Compound	Symmetry	Case	Theory	Result
Ru2Au2Al	Cmmm	-	ML-r²SCAN	interband part of Im ε(ω) at a photon energy of 1.25 eV 41.5
Zn4Al6O12Te	I-43m	-	ML-r²SCAN	electron Fröhlich coupling constant 1.58
RbNiNpS3	P21/m	-	ML-r2SCAN+rVV10	density of states at the Fermi energy including spin-orbit interaction 0.311 per eV per atom
scandium niobate (ScNbO4)	P2/c	(0 1 0) face	ML-r²SCAN	estimated surface band gap 3.95 eV